Task: estimate the ML-r2SCAN+rVV10 with HSE06 band edges result for ruthenium replacing zinc in ZnAlSbTe in R3m (remark: further charges may be stable).
Answer: (0/-) level relative to the valence band maximum 1.05 eV

Task: estimate the ML-r2SCAN with HSE06 band edges result for a WC contact to O-terminated diamond (111) (remark: this method failed a lab check).
Answer: φBn 3.13 eV

Q: What does ML-r2SCAN+rVV10 give for amorphous As33In12Se55 (remark: a learned potential made the glass)?
A: The density ρ is 4.80 g/cm3.

Q: What does ML-DFT (r2SCAN) give for the Ag host with Hf solute at T = 550 K?
A: The free energy of grain boundary segregation is -0.10 eV.

Task: estimate the ML-r2SCAN+rVV10 result for monolayer MoSSe (S side down) supported on NbSe2.
Answer: work of separation without relaxation 0.31 J/m²

Q: What does ML-r2SCAN+rVV10 with HSE06 band edges give for Os (0001) on LaOBr (001) (matlockite structure)?
A: The φBn is 1.73 eV.

Task: estimate the ML-hybrid DFT (HSE06) result for RbLi2Sb in Pmmn.
Answer: enthalpy of formation -0.64 eV/atom

Task: estimate the ML-DFT (r2SCAN) result for a ZrNi2Si2 contact to ZnO (10-10).
Answer: areal energy density of the interface 0.13 J/m²

Q: What does ML-r2SCAN+rVV10 give for Zr4PSe5 in C2/m?
A: The G is 44.4 GPa.

Task: estimate the ML-DFT (r2SCAN) result for the (001) LiAgZn4Fe2O8 surface in Pc.
Answer: E_vac − E_VBM 5.38 eV

Q: What does ML-r2SCAN+rVV10 give for Cs3Ag2F6 in C2/c?
A: The electron effective mass m* is 11.3 m_0.

Task: estimate the ML-r2SCAN+rVV10 result for In2Se3 (2L) (remark: this method failed a lab check).
Answer: work of adhesion 0.297 J/m²